1. CoSn2 on ZnO(0001): ML-r²SCAN with HSE06 band edges (remark: this method failed a lab check) Schottky barrier Φn -0.33 eV
2. ZnO(0001)–ZrOs2 interface: ML-r²SCAN with HSE06 band edges (remark: this method failed a lab check) Schottky barrier Φn -0.70 eV
3. Ti2Pd on ZnO(10-10): ML-r²SCAN with HSE06 band edges (remark: this method failed a lab check) Schottky barrier Φn -0.28 eV
4. Si(111)–LaSe interface: ML-r²SCAN with HSE06 band edges (remark: this method failed a lab check) Schottky barrier Φn 0.63 eV